Estimates, from a fitted model

Columns: ML-estimated refractive index; ML-estimated heat of formation [eV/atom]; ML-estimated bandgap [electron volts]; ML-estimated characteristic Debye temperature [kelvins]
Be0.2Zn0.8O: 1.89 -2.06 3.9 490
Rb2TeF6: 1.46 -2.57 5.0 190
Eu2CdBr6: 1.85 -1.96 3.3 150
MnZn3W4O16: 2.17 -2.13 3.1 365
CsTa3O8: 2.06 -3.00 4.0 324
K2TiAgF6: 1.55 -2.99 3.1 259
Ga(HS)3: 1.91 -0.47 4.1 254
Tm2Te4MoO14: 2.15 -2.00 3.1 297
NaMgAsO4: 1.62 -2.24 5.4 497
BaLa0.75Bi0.25Fe2O5.91: 2.38 -2.46 1.9 426
Mn0.96Hg0.04Cl2: 1.75 -1.55 5.1 216
Cs3Sn4S2I7: 2.58 -0.95 1.8 118
SrFe(SiO3)2 (C2/c): 1.73 -2.95 3.2 509
Sr3Ga2Ge3O12 (Ia-3d): 1.82 -2.59 4.7 515
KEuBH2O2: 1.85 -1.83 2.2 305
Na2.85Sr0.15PrB2O6: 1.66 -2.75 5.1 426
FeH4(ClGe)2: 1.93 -0.35 3.5 218
Sn0.8K0.2O2: 1.90 -1.82 3.5 411
CsBTiS4 (Imma): 2.43 -1.22 1.8 228
CaW(YO3)2: 2.10 -3.26 1.4 453
K2H4MoO6: 1.59 -1.62 4.3 270
Ba7Au3O9F5: 1.93 -2.50 2.6 248
Hg2GeTe4 (Fddd): 3.51 -0.16 0.55 141
Tl2FeH12S2O14: 1.62 -1.17 3.3 264